Task: estimate the ML-r²SCAN result for a neutral Ni vacancy in Pt3Co3Ni2 [Pmmm] (Ni-rich).
Answer: defect formation energy 1.38 eV

Q: What does ML-r²SCAN give for yttrium in silver at 900 K?
A: The free energy of segregation to grain boundaries is -0.36 eV.

Task: estimate the ML-r²SCAN+rVV10 result for In₃AsSe₃ [No. 31].
Answer: hole mass 0.88 m_e

Task: estimate the ML-r²SCAN result for the (11-20) InZr₃NaTe₄ surface [No. 187].
Answer: surface energy 0.60 J/m²

Q: What does ML-r²SCAN give for the (112) NiBaGe surface [No. 62]?
A: The adsorption energy of S by r2SCAN is -2.41 eV.

Task: estimate the ML-r²SCAN result for amorphous SiO₂–Al₂O₃–La₂O₃ (79.5 mol% SiO₂, 15.7 mol% Al₂O₃, 4.8 mol% La₂O₃) (remark: a learned potential made the glass).
Answer: formation energy -3.03 eV/atom

Task: estimate the ML-r²SCAN result for the Sc₅Sn₃/β-Ga₂O₃(100) interface.
Answer: interface energy -4.30 J/m²

Q: What does ML-r²SCAN give for PtAg₈Zn₃Mg₁₇ [No. 6]?
A: The estimated band gap is 0.00 eV.

Task: estimate the ML-r²SCAN+rVV10 result for NbNiO₃ [No. 12].
Answer: bulk modulus 161 GPa

Task: estimate the ML-r²SCAN result for the amorphous Al₂O₃/largely disordered TiPt interface (remark: a learned potential made the glass).
Answer: unrelaxed work of separation 3.46 J/m²

Task: estimate the ML-HSE06 with spin–orbit coupling result for In0.8125Ga0.1875As0.6875P0.3125/Cd0.5625Mg0.4375S on InP(001) (remark: this method failed a lab check).
Answer: electron barrier from the first layer into the second 0.52 eV

Task: estimate the ML-r²SCANh result for InCo₂CuS₄ [No. 121].
Answer: electronic permittivity 7.51

Task: estimate the ML-HSE06 result for amorphous Ge₃₄Se₂₀S₄₆ (at.%) (remark: a learned potential made the glass).
Answer: estimated gap without tail states 2.67 eV

Q: What does ML-r²SCAN give for the (011) surface of ZnMnGeO4 [Pnma]?
A: The adsorption energy of H by r2SCAN is 0.21 eV.

Task: estimate the ML-r²SCAN+rVV10 result for ordered Zr₀.₇₅Ti₀.₂₅S₂ [No. 166].
Answer: hole mass 0.69 m_e

Task: estimate the ML-r²SCAN result for Pb₁₆Pd₃Cu₉Al₁₂Mn₂₂Y₆ [No. 166].
Answer: estimated band gap 0.00 eV

Task: estimate the ML-HSE06 result for amorphous Al₂O₃–MgO–SiO₂–TiO₂ (34.2 mol% Al₂O₃, 38.9 mol% MgO, 21.5 mol% SiO₂, 5.4 mol% TiO₂) (remark: a learned potential made the glass).
Answer: estimated gap with tail states 4.81 eV

Q: What does ML-r²SCAN+rVV10 give for the (321) Th₄CdTe₃ surface [No. 229]?
A: The surface energy is 1.03 J/m².

Q: What does ML-r²SCAN give for CuY₅Si₃ [No. 193]?
A: The estimated band gap is 0.00 eV.

Task: estimate the ML-HSE06 result for C₂₀H₁₄Co [No. 2].
Answer: electronic permittivity 3.49

Task: estimate the ML-r²SCAN result for the amorphous HfSiO₄/largely disordered SrTa interface (remark: a learned potential made the glass; this method failed a lab check).
Answer: effective work function 3.57 eV

Task: estimate the ML-r²SCAN result for Nb₂BiO₇ [No. 9].
Answer: mean lattice thermal conductivity with one isotope of each element at 300 K by the Boltzmann equation in r2SCAN 2.12 W/(m K)

Q: What does ML-r²SCAN give for the VPt₃/α-Ga₂O₃(0001) interface?
A: The interface energy is 1.54 J/m².

Task: estimate the ML-r²SCAN result for amorphous Ti50B41La9 oxide (remark: a learned potential made the glass).
Answer: static dielectric constant 16.3